Estimates, from a fitted model

Columns: ML-estimated P-wave velocity [km/s]; ML-estimated elastic modulus E [gigapascals]; ML-estimated temperature of fusion [kelvin]; ML-estimated volume per atom [Å³/atom]; ML-estimated Debye temperature Θ_D [K]
NaK2AsO4, 4.48 46.0 1228 16.06 330
Ca0.9Sr0.1Co1.92As2, 4.71 111 1409 16.79 270
LuNi0.93Co0.07Sb, 4.48 151 1728 19.95 310
RbP3, 3.12 19.2 789 29.1 190
Rb2Cr2PdS6, 3.87 43.4 1183 23.1 240
Ti2AlC0.18N0.82 (P63/mmc), 8.7 283 2290 13.09 720
Ti2BS (P63/mmc, #194), 8.2 270 2242 13.10 650
DyNi0.98Co0.02Sb, 4.45 139 1767 20.8 310
PbNb5, 4.80 151 1885 18.59 270
F (fluorine), 2.49 8.9 78.0 15.15 160
CaBaSi2O6, 5.9 112 1779 13.83 460